Approximate values: calculated results with some random noise added.

The acceptor ionization energy (0/-1) for the Ca(Ga)-F(i) complex in wurtzite gallium nitride (remark: Ca_Ga–F_i(0) can rearrange into a lower defect; Ca_Ga–F_i can rearrange into a lower defect), according to approximate r²SCAN, is about 0.08 eV.
The value we adopt for the approximate r²SCAN (-2/-3) charge transition level above the VBM of the O(S)-V(W) complex in 2H-tungsten disulfide (P6_3/mmc, No. 194) (remark: O_S–v_W(-3) may not be converged) is 0.45 eV.
The approximate r²SCAN result for the (-1/-2) charge transition level above the VBM of the C(Si)-C(Si) complex in low quartz (silica) (remark: the host may rearrange around C_Si–C_Si(-1); the host may rearrange around C_Si–C_Si(-2); some electrons of C_Si–C_Si(-2) may be the host's own) is about 5.4 eV.
The approximate HSE06 value of the acceptor ionization energy (0/-1) for the As(Si)-Cl(C) complex in 4H-silicon carbide is about 3.16 eV.
Our approximate HSE06 estimate of the (+2/+1) charge transition level above the VBM for the Cu(Zn)-Zn(i) complex in wurtzite zinc oxide (remark: Cu_Zn–Zn_i(+2) has rearranged away from the named sites) is 0.42 eV.
The approximate HSE06 functional places the (+2/+1) charge transition level above the VBM for the C(N)-S(N) complex in w-aluminum nitride at about 0.4 eV.
In the case of Si on Al's site next to Y on Al's site in wurtzite AlN (P63mc), the (+1/0) charge transition level above the VBM from approximate HSE06 is about 4.90 eV.
Approximate r²SCAN (+5/-1) charge transition level above the VBM for N(O) in anatase titanium dioxide: 1.38 eV.
The entry for the In(Ga)-Ga(i) complex in beta-gallium oxide (C2/m, No. 12) records the approximate HSE06 (+3/+1) charge transition level above the VBM as 3.7 eV.
Property: (+1/0) charge transition level above the VBM; system: the Cd(Ga)-Fe(Ga) complex in α-gallium nitride; approximate HSE06 value: 0.39 eV.
The approximate PBE0 result for the acceptor ionization energy (0/-1) of F on O's site next to a vacancy of O in wurtzite BeO (P63mc) is 7.8 eV.
Density functional theory with approximate PBE0 puts the (-1/-3) charge transition level above the VBM for the Ga(Zr)-Si(Zr) complex in monoclinic zirconia (remark: some electrons of Ga_Zr–Si_Zr(-3) may be the host's own; the host may rearrange around Ga_Zr–Si_Zr(-3)) at 5.20 eV.
The approximate r²SCAN value of the (+1/-1) charge transition level above the VBM for interstitial F in 4H-SiC (P63mc) is about 0.7 eV.
Based on approximate PBE0, the (+6/+4) charge transition level above the VBM for the S(O)-V(O) complex in β-gallium oxide (remark: S_O–v_O(+6) may not be converged; the host may rearrange around S_O–v_O(+6)) is estimated at about 0.52 eV.
The value we adopt for the approximate r²SCAN acceptor ionization energy (0/-1) of Zn on Al's site next to Zr on Al's site in wurtzite AlN (P63mc) is 4.51 eV.
The (-1/-2) charge transition level above the VBM for O(i) in low quartz (silica), according to approximate r²SCAN, is 4.06 eV.
Result for Sn on Hf's site next to Sr on Hf's site in monoclinic HfO2 (P21/c) (remark: the host may rearrange around Sn_Hf–Sr_Hf(0)), approximate r²SCAN level, (0/-2) charge transition level above the VBM: 0.30 eV.
Checked the approximate HSE06 (+1/0) charge transition level above the VBM for the Se(Si)-O(i) complex in c-silicon and got about 1.3 eV.
